Formula & Symmetry & Case & Theory & Formation energy [eV] \\
\hline
corundum-type dithulium trisulfide & - & neutral S vacancy, S-rich regime & ML-r2SCAN+rVV10 & 5.2 \\
orthorhombic TmNbGe$_{4}$ & Pbam & neutral Nb vacancy, Nb-rich regime & ML-DFT (r2SCAN) & 2.4 \\
hexagonal MoGe$_{2}$N$_{4}$ & P6$_{3}$/mmc & neutral N vacancy, N-rich regime & ML-DFT (r2SCAN) & 2.6 \\
KSbO3-type Bi$_{3}$Ir$_{3}$O$_{11}$ & - & neutral Bi vacancy, Bi-rich regime & ML-DFT (r2SCAN) & 4.0 \\
monoclinic Tm$_{5}$ZrN$_{4}$ & C2/m & neutral N vacancy, N-rich regime & ML-DFT (r2SCAN) & 4.5 \\
orthorhombic CoB$_{4}$ (cobalt tetraboride) & Immm & neutral B vacancy, B-rich regime & ML-DFT (r2SCAN) & 0.5 \\
tetragonal In$_{6}$GaSb & I-4m2 & neutral In vacancy, In-rich regime & ML-DFT (r2SCAN) & 0.3 \\
ScLa & Pm-3m & neutral Sc vacancy, Sc-rich & ML-DFT (r2SCAN) & 1.3 \\
BaTiN2 & R3 & neutral N vacancy, N-rich & ML-DFT (r2SCAN) & 3.5 \\
orthorhombic BaBi$_{2}$O$_{4}$ & Pnma & neutral O vacancy, O-rich regime & ML-DFT (r2SCAN) & 3.4 \\
hexagonal SeNi$_{2}$Al$_{9}$ & P6/mmm & neutral Se vacancy, Se-rich regime & ML-DFT (r2SCAN) & 1.6 \\
trigonal SiGeAu & P-3m1 & neutral Ge vacancy, Ge-rich regime & ML-DFT (r2SCAN) & 1.2 \\
rhombohedral K$_{2}$Pt$_{3}$SnSe$_{6}$ & R-3m & neutral Se vacancy, Se-rich regime & ML-r2SCAN+rVV10 & 2.6 \\
Ag3Cr2O8 & Cmce & neutral O vacancy, O-rich & ML-DFT (r2SCAN) & 1.4 \\
tetragonal LaPdGa$_{6}$ & P4/mmm & neutral Ga vacancy, Ga-rich regime & ML-DFT (r2SCAN) & 0.8 \\
rhombohedral MnSi$_{2}$Se$_{4}$ & R-3m & neutral Mn vacancy, Mn-rich regime & ML-r2SCAN+rVV10 & 1.3 \\